Learned estimates of DFT results for possibly hypothetical materials (not first-principles results)

Within ML-hybrid DFT (HSE06), a Eu_La center in La5O2NS4 (space group C2/m, no. 12) (remark: further charges may be stable) is found to have a transition level ε(0/1-) measured from the VBM of 1.3 eV.

the Fr2Te(331) surface (space group Fm-3m, no. 225) (from the bulk band edges) was studied in ML-hybrid DFT (HSE06), where its ionization potential (IP) equals 3.7 eV.

Within ML-DFT (r2SCAN), VNi2 on Ga2AsSb(110) is found to have a γ_int of 0.8 J m-2.

AlSb/InP, pseudomorphic on InP(001) was studied in ML-HSE06 with spin–orbit coupling (remark: this method failed a lab check), where its conduction-band edge of InP above that of AlSb equals -0.6 eV.

Within ML-DFT (r2SCAN), SiO2-Al2O3-CaO glass (33.1 mol% CaO and 18.3 mol% Al2O3, balance SiO2) (remark: a learned potential made the glass) is found to have a zero-frequency dielectric constant of 8.

Within ML-DFT (r2SCAN), CsTlCrO4 (space group P2_1/m, no. 11) is found to have an incompressibility of 21 GPa.

Within ML-DFT (r2SCAN), LiNi9O10 (space group P-1, no. 2) is found to have a formation energy from the elements of -1.2 eV/atom.

Within ML-r2SCAN+rVV10, Nb2O5-TiO2-SiO2-WO3 glass (25.8 mol% Nb2O5, 21.4 mol% SiO2 and 11.3 mol% WO3, balance TiO2) (remark: a learned potential made the glass) is found to have a modulus of elasticity in tension of 71 GPa.